# A fitted model's guesses for known or invented materials (not first-principles results)

When La5PdCu2 [I4/mcm, tetragonal] is calculated with ML-DFT-r2SCAN, the bulk modulus K is 44.8 GPa. When CrRu6In5 [Cmmm, orthorhombic] is calculated with ML-DFT-r2SCAN, the plasma frequency ωp is 3.67 eV. We ran ML-DFT-r2SCAN on crystalline CdNb on amorphous Al2O3 with 4.5 O/nm² between them (remark: a learned potential made the glass) and found that its unrelaxed work of separation is 2.28 J m-2. When a Ba2Ag(PO4)2(0 1 0) slab [C2/m, monoclinic] (from the bulk band edges) is calculated with ML-DFT-HSE06, the ionization potential (IP) is 6.78 eV. We ran ML-HSE06 + spin-orbit coupling on Si0.8125Ge0.1875/Si0.75Ge0.25 on Si0.25Ge0.75(001) (remark: this method failed a lab check) and found that its CBO (second layer − the first layer) is 0.05 eV. When a Th3OsH4O4(1 0 1) slab [P4/mmm, tetragonal] is calculated with ML-DFT-r2SCAN, the E_vac − EF is 2.96 eV. When the vanadium ditelluride/monolayer indium monoselenide contact is calculated with ML-r2SCAN+rVV10 with HSE06 band edges (remark: this method failed a lab check), the Schottky barrier to the conduction band is 0.78 eV. We ran an ML model of a dielectric-dependent hybrid + spin-orbit coupling on the interface of KTa0.5Nb0.5O3 with strontium stannate, coherently strained to (001)-oriented NdScO3 (remark: this method failed a lab check) and found that its VBO (first layer − the second layer) is 0.63 eV.